## amorphous (Al$_{2}$O$_{3}$)$_{0.434}$(Y$_{2}$O$_{3}$)$_{0.302}$(Sc$_{2}$O$_{3}$)$_{0.151}$(SiO$_{2}$)$_{0.113}$
ML-r²SCAN results
remark: a learned potential made the glass
formation energy per atom (ΔE$_{f}$): -3.42 eV per atom

## amorphous Si$_{0.54}$Ca$_{0.34}$B$_{0.12}$O$_{0.938}$N$_{0.441}$
ML-r²SCAN results
remark: a learned potential made the glass
DC dielectric constant: 8.7

## Sr2InOsO6 (space group P21/c)
ML-r²SCAN+U results
electron effective mass: 2.22 m_e

## SrMoO$_{4}$(001) (scheelite type) covered by Cu(111)
ML-r²SCAN+rVV10 with HSE06 band edges results
barrier height Φ$_{Bn}$: 0.94 eV

## V$_{6}$PdIn (space group No. 139), (105) face
ML-r²SCAN results
surface energy σ: 2.14 J m⁻²

## Ag$_{2}$BaGeS$_{4}$(001) grown on KTbS$_{2}$(10$\bar{1}$4)
ML-r²SCAN+rVV10 results
remark: this method failed a lab check
ideal work of separation: 0.55 J m⁻²

## interface of In$_{0.75}$Al$_{0.125}$Ga$_{0.125}$As with Al$_{0.3125}$Ga$_{0.6875}$As$_{0.5}$Sb$_{0.5}$, strained to InAs (001)
ML-HSE06 + SOC results
remark: this method failed a lab check
band offset CBM(Al$_{0.3125}$Ga$_{0.6875}$As$_{0.5}$Sb$_{0.5}$) − CBM(In$_{0.75}$Al$_{0.125}$Ga$_{0.125}$As): 0.60 eV

## In0.625Al0.375As0.3125P0.6875/In0.375Al0.625As0.5Sb0.5 on In0.625Al0.375As(001)
ML-HSE06 + SOC results
remark: this method failed a lab check
band offset CBM(In$_{0.375}$Al$_{0.625}$As$_{0.5}$Sb$_{0.5}$) − CBM(In$_{0.625}$Al$_{0.375}$As$_{0.3125}$P$_{0.6875}$): 0.32 eV